Estimated by a model fitted to DFT

Cmcm SrSn(001) on Cmcm CrB(111) by ML-r²SCAN+rVV10 => work of separation 1.78 J m-2
Pmc21 ScAlN2(110) [wurtzite (10-10)] on Fm-3m PbS(110) by ML-r²SCAN+rVV10 => work of separation 1.09 J m-2